Estimates for ideal, clean interfaces

Ta(110) on HfSi2(101) (C49 structure) by ML-r²SCAN+rVV10 (remark: this method has passed no lab check, and failed one on pairs that react) → interface separation energy 4.06 J m-2
I4/mcm Fe2B(211) on P42/mnm MgF2(110) by ML-r²SCAN+rVV10 (remark: this method failed a lab check: work of separation) → work of separation per unit area 0.86 J m-2
Pm-3m VIr3(111) on F-43m BN(111)B by ML-r²SCAN+rVV10 (remark: this method failed a lab check: work of separation) → work of separation per unit area 3.14 J m-2
Fe2B(101) (I4/mcm)/SrZnO2(101) (Pnma) stack by ML-r²SCAN+rVV10 (remark: this method failed a lab check: work of separation) → work of separation per unit area 1.29 J m-2